Surrogate-model predictions

ML-estimated HSE06 predicts that a complex of substitutional F on the O sublattice and interstitial Cu in alpha-Al2O3 (R-3c) has a binding energy (Fermi level at the conduction band's bottom) of 1.68 eV.
estimated HSE06 predicts that a complex of P at an O site and W substituting for Hf in monoclinic HfO2 has a binding energy (positive if they attract) (Fermi level at mid-gap) of 1.72 eV.
ML-predicted HSE06 predicts that Mg at a Ge site next to a H atom at an interstitial site in rutile GeO2 (P42/mnm) has a binding energy (attraction positive) for Mg_Ge(0) + H_i(+1) → Mg_Ge–H_i(+1) of 0.73 eV.
ML-estimated HSE06 gives a rhenium atom occupying a gallium site next to interstitial hydrogen in wurtzite GaN (P63mc) a stabilization energy of the pair in Re_Ga(+1) + H_i(+1) → Re_Ga–H_i(+2) of -0.09 eV.